Q: What does ML-r2SCAN and r2SCAN+rVV10 give for CsAuTe (space group R-3)?
A: The R (below E_g) is 0.16.

Task: estimate the ML-r2SCAN result for tetragonal Dy2O2S (space group I4/mmm, #139).
Answer: R (below E_g) 0.15

Task: estimate the ML-r2SCAN result for rhombohedral Tl6TeO6 (space group R-3, #148).
Answer: R (below E_g) 0.19

Task: estimate the ML-HSE06 result for CaMgTe2 (space group P63mc).
Answer: R (below E_g) 0.17